crystal	functional	dens. [g/cc]
amorphous GeAsSbTeS (atomic ratio Ge:As:Sb:Te:S = 9:32:6:32:21)	an ML model of a learned potential	4.61